In place of calculations or measurements, all entries below give a machine-learned model's estimate of what the named method would yield. Some random noise has been added.

Result for an interstitial N atom located at the SiGe(110)/Ba boundary (remark: an idealized interface), surrogate r2SCAN level, segregation energy (negative when the best interface site is more stable than a site inside the semiconductor): -2.3 eV.
For the S interstitial at the interface that Ge(110) forms with Be (remark: an idealized interface), we find the surrogate r2SCAN best-site segregation energy (interface minus semiconductor interior) to be -2.0 eV.
System: an interface between VGe2 and Ge(110) containing a substitutional B atom (remark: an idealized interface); functional: surrogate r2SCAN; dopant segregation energy: -0.73 eV.
The surrogate r2SCAN dopant segregation energy (positive if the dopant prefers the semiconductor interior to every interface site) for Zn on the Si sublattice at the interface of Os on Si(111) (remark: an idealized interface) is about -1.9 eV.
Our surrogate r2SCAN estimate of the dopant segregation energy (best interface site relative to the semiconductor interior, negative if the interface is preferred) for interstitial O at the interface between Y3Si5 (AlB2 type with ordered vacancies) and Ge(111) (remark: an idealized interface) is -3.1 eV.
In surrogate r2SCAN, the segregation energy (best interface site versus semiconductor bulk, negative values favour pile-up) associated with the Pd_i defect placed at the TaGe2-on-Si(110) interface (remark: an idealized interface) is -2.4 eV.
In this work, the segregation energy (energy change on moving the dopant from inside the semiconductor to its most stable interface site) for B on the Si sublattice located at the Si(001)/RhSn2 boundary (remark: an idealized interface) at the surrogate r2SCAN level is -0.9 eV.
Density functional theory with surrogate r2SCAN puts the segregation energy for an interface between Cr3Si and SiGe(110) containing one P atom in place of a host Si atom (remark: an idealized interface) at -1.3 eV.
Applied to P on the Si sublattice at an interface site in the Pt2Si/Si(111) stack (remark: an idealized interface), surrogate r2SCAN gives the dopant segregation energy as -0.8 eV.
The dopant segregation energy (best interface site relative to the semiconductor interior, negative if the interface is preferred) that surrogate r2SCAN assigns to a single Si atom replacing Ge located at the Ge(110)/EuSi2 boundary (remark: an idealized interface) is -0.19 eV.
The solute segregation energy (energy with the dopant at its preferred interface site less that with it in the semiconductor) that surrogate r2SCAN assigns to the B interstitial where ScPt3 meets Ge(001) (remark: an idealized interface) is -3.6 eV.
The surrogate r2SCAN number for the segregation energy (negative when the best interface site is more stable than a site inside the semiconductor) of one Bi atom in place of a host Si atom at the interface between Pt and Si(111) (remark: an idealized interface) is -1.66 eV.
Within the surrogate r2SCAN approximation, the interface segregation energy (lowest-energy interface site minus semiconductor bulk site) for LaGe (relaxed from COD 7222537) on Si(110) with the Zr interstitial at the interface (remark: an idealized interface) takes the value -2.45 eV.
For the La2Ni3/Si(001) interface with interstitial H (remark: an idealized interface), the surrogate r2SCAN dopant segregation energy is about -2.0 eV.
For the segregation energy (dopant energy at the best interface site minus that inside the semiconductor) for Ti at an interstitial site at the buried interface of NbAl3 (D022)-covered Si(001) (remark: an idealized interface), the surrogate r2SCAN value is -1.8 eV.
According to surrogate r2SCAN, the segregation energy (best interface site versus semiconductor bulk, negative values favour pile-up) for one Au atom in an interstitial position at the interface between Hf5Ge3 (Mn5Si3 type) and Si(001) (remark: an idealized interface) equals -3.4 eV.
